# ML estimates for possibly hypothetical materials (not simulated directly)

Formula; Functional; Remark; n(633 nm)
melt-quenched amorphous In0.76Ga0.18Ge0.06O1.53; ML-r2SCAN with HSE06's shift; "a learned potential made the glass; this method failed a lab check"; 2.082
melt-quenched amorphous ZnO–SnO2–Al2O3 (67 mol% ZnO, 26.6 mol% SnO2, 6.4 mol% Al2O3); ML-r2SCAN with HSE06's shift; "a learned potential made the glass; this method failed a lab check"; 2.004
melt-quenched amorphous titanium silicon yttrium oxynitride (Si/(Ti+Si+Y) = 0.23, Y/(Ti+Si+Y) = 0.16, N/(N+O) = 0.3); ML-r2SCAN with HSE06's shift; "a learned potential made the glass; this method failed a lab check"; 2.343
melt-quenched amorphous Zn0.52Ga0.35Hf0.13O1.305; ML-r2SCAN with HSE06's shift; "a learned potential made the glass; this method failed a lab check"; 1.967